intermetallic Ca6YbHf3Ru8 (Fm-3m); ML-r2SCAN; modulus of elasticity in shear: 36.5 GPa
Ti2NiRu3Rh2B2 (P2/m); ML-r2SCAN; modulus of elasticity in shear: 130 GPa
Ca15Mn10Cd8As12 (calcium manganese cadmium arsenide) (R3c); ML-r2SCAN+rVV10; modulus of elasticity in shear: 32.6 GPa
K2BaCo3P3 (potassium barium cobalt phosphide) (P6_3/mcm); ML-r2SCAN; modulus of elasticity in shear: 29.1 GPa
intermetallic LaCoAl6 (P4/mmm); ML-r2SCAN; modulus of elasticity in shear: 60 GPa
K3Cu4Te6Pt3O24 (Cmmm); ML-PBEsol; modulus of elasticity in shear: 37.8 GPa
ScTaTiNbAl14 (Amm2); ML-r2SCAN; modulus of elasticity in shear: 85 GPa
Nb3Al4FeCu4Pd4 (P4mm); ML-r2SCAN; modulus of elasticity in shear: 64 GPa
Ca3Mn3As4Se2 (R3c); ML-r2SCAN; modulus of elasticity in shear: 24.3 GPa
Mg2Ag3In (Cmmm); ML-r2SCAN; modulus of elasticity in shear: 29.1 GPa
SnGe2Te3S3 (P2_12_12_1); ML-r2SCAN+rVV10; modulus of elasticity in shear: 10.8 GPa
ScGaTe2Se (C2/m); ML-r2SCAN+rVV10; modulus of elasticity in shear: 17.3 GPa